All results below come from a machine-learned surrogate that estimates what the named method would give; none is a calculation or measurement. Some random noise has been added.

Entry for a cluster of one Mg and one Sn substituted next to a vacancy in α-germanium: ML-estimated HSE06 overall cluster binding energy (all species neutral, positive when more stable than the fully separated parts) = 2.05 eV.
In this work, the E_bind (> 0 is attractive) for neutral defects for a nearest-neighbor H(i)–Pd(i) pair in InP at the ML-estimated HSE06 level is about 1.3 eV.
The value we adopt for the ML-estimated HSE06 pair binding energy for neutral pair from neutral constituents (positive means attraction) of a boron–oxygen defect pair ($\mathrm{B_{i}}$–$\mathrm{O_{Se}}$) in 2H-WSe$_2$ is 1.5 eV.
Density functional theory with ML-estimated r2SCAN puts the interfacial segregation energy (energy at the preferred interface site, taking the semiconductor interior as zero) for boron substituting for Si at the buried interface of CoSi-covered SiGe(100) (remark: an idealized interface) at -0.33 eV.
The ML-estimated r2SCAN+rVV10 functional places the relaxed work of adhesion for sinoite-structured Si2N2O(010) covered first with hydrogen at 14.0 atoms per nm² and then with In(101) (remark: this method failed its lab check) at 0.3 J m⁻².
With exchange and correlation described by ML-estimated HSE06, the binding energy Eb (positive = bound) for neutral defects for Ba on Ti's site next to interstitial Mn in rutile TiO2 (P42/mnm) is about 4.1 eV.
Our ML-estimated r2SCAN estimate of the segregation energy for an interstitial titanium atom at the alpha-FeSi2/Si(100) interface (remark: an idealized interface) is -1.6 eV.
Using ML-estimated r2SCAN, we find that the segregation energy for substitutional gallium at the boundary between Ge(110) and a film of CaGe (remark: an idealized interface) is 0.1 eV.
The ML-estimated HSE06 prediction for the binding energy Eb (isolated defects minus complex) for neutral pair from neutral constituents of Ru at an interstitial site complexed with Al at an interstitial site in gallium antimonide (GaSb) is about 2.36 eV.
The ML-estimated r2SCAN dopant segregation energy for the tungsten interstitial at the junction of NbSn2 (relaxed from COD 1528219) and SiGe(110) (remark: an idealized interface) is -2.13 eV.
Question: For a defect pair of F incorporated on the Ge sublattice and Ga incorporated on the Si sublattice in zinc-blende Si0.5Ge0.5 (ordered alloy), what is the E_b (energy cost of separating the pair) for neutral defects in ML-estimated HSE06? Answer: 1.8 eV.
